Estimates for ideal, clean interfaces

1. TaNi2(112)/DyH2(111) junction: ML-predicted r2SCAN+rVV10 work of separation (WoS) 2.73 J m⁻²
2. PrMg(111)/Sr3P2O8(0001) junction: ML-predicted r2SCAN+rVV10 (remark: this method failed a lab check: work of separation) work of separation (WoS) 1.31 J m⁻²
3. Ni3Se2(01-12)/Ni3Sn4(001) junction: ML-predicted r2SCAN+rVV10 work of separation (WoS) 1.32 J m⁻²
4. cubic ZnS(110)/Cu3TaS4(110) junction: ML-predicted r2SCAN+rVV10 work of separation (WoS) 0.8 J m⁻²
5. Fe3Al2Si4(010)/MnPt(101) junction: ML-predicted r2SCAN+rVV10 work of separation (WoS) 3.14 J m⁻²
6. Ca(100)/Pd3Sn(110) junction: ML-predicted r2SCAN+rVV10 work of separation (WoS) 3.09 J m⁻²
7. TbHg(110)/SrMnO3(110) junction: ML-predicted r2SCAN+rVV10 (remark: this method failed a lab check: work of separation) work of separation (WoS) 2.97 J m⁻²
8. Fm-3m La(100) on Pmc21 AlGaN2(010) [wurtzite (10-10)]: ML-predicted r2SCAN+rVV10 (remark: this method failed a lab check: work of separation) work of separation (WoS) 2.53 J m⁻²